Estimated by a model fitted to DFT

estimated HSE predicts that B on Si's site next to interstitial vanadium (V, which isn't a vacancy) in diamond cubic Si (Fd-3m) (remark: shallow levels aren't counted) has a donor ionization energy (0/+1) of 0.31 eV. ML-estimated HSE gives a Na<sub>Zn</sub>-Ba<sub>Zn</sub> pair in zincblende ZnS (remark: shallow levels aren't counted) an E<sub>c</sub> − ε(-1/0) of 3.15 eV. ML-estimated HSE predicts that a Ta<sub>Hf</sub>-Li<sub>Hf</sub> pair in HfO<sub>2</sub> (Pca2<sub>1</sub>) (remark: shallow levels aren't counted) has an E<sub>c</sub> − ε(-7/-6) of 0.17 eV. estimated HSE gives a Se<sub>Te</sub>-F<sub>Te</sub> pair in ZnTe (remark: shallow levels aren't counted) an E<sub>c</sub> − ε(-1/+1) of 0.71 eV. estimated HSE predicts that a Sn<sub>Ga</sub>-Cl<sub>Sb</sub> pair in GaSb (remark: shallow levels aren't counted) has a donor ionization energy (0/+1) of 0.1 eV. ML-estimated HSE predicts that a P<sub>Al</sub>-Mn<sub>Al</sub> pair in AlN (remark: shallow levels aren't counted) has an E<sub>c</sub> − ε(-1/+1) of 1.26 eV. surrogate HSE gives a Sr<sub>Si</sub>-Ga<sub>O</sub> pair in Si<sub>2</sub>N<sub>2</sub>O (Cmc2<sub>1</sub>) (remark: shallow levels aren't counted) an E<sub>c</sub> − ε(+2/+3) of 5.89 eV. ML-HSE gives a Hf<sub>Ga</sub>-Ag<sub>Ga</sub> pair in GaN (remark: shallow levels aren't counted) an E<sub>c</sub> − ε(-1/0) of 2.02 eV. ML-predicted HSE predicts that a La<sub>Ge</sub>-In<sub>Ge</sub> pair in hexagonal GeO<sub>2</sub> (remark: shallow levels aren't counted) has a donor ionization energy (0/+1) of 4.28 eV. ML-predicted HSE gives a Li<sub>i</sub>-Al<sub>C</sub> pair in C (Fd-3m) (remark: shallow levels aren't counted) a donor ionization energy (0/+1) of 5.01 eV. ML-HSE predicts that Ta on La's site next to interstitial Ni in rhombohedral LaAlO3 (R-3c) (remark: shallow levels aren't counted) has an E<sub>c</sub> − ε(+1/+2) of 1.46 eV. ML-estimated HSE gives a V<sub>Ga</sub>-B<sub>Ga</sub> pair in monoclinic Ga<sub>2</sub>O<sub>3</sub> (remark: shallow levels aren't counted) an E<sub>c</sub> − ε(-2/-1) of 2.22 eV. ML-HSE gives a P<sub>W</sub>-Ga<sub>W</sub> pair in 2H-WSe<sub>2</sub> (remark: shallow levels aren't counted) an E<sub>c</sub> − ε(-2/-1) of 0.77 eV. estimated HSE gives Cl on O's site next to Sn on Al's site in alpha-Al2O3 (R-3c) (remark: shallow levels aren't counted) an E<sub>c</sub> − ε(0/+2) of 2.99 eV. ML-HSE gives Sn on Si's site next to interstitial Na in beta-Si3N4 (P63/m) (remark: shallow levels aren't counted) an E<sub>c</sub> − ε(-1/+1) of 2.36 eV. ML-HSE gives Ag on In's site next to Re on In's site in InGaZnO4 (P2/m) (an ordered alloy) (remark: shallow levels aren't counted) an E<sub>c</sub> − ε(+1/+2) of 1.47 eV.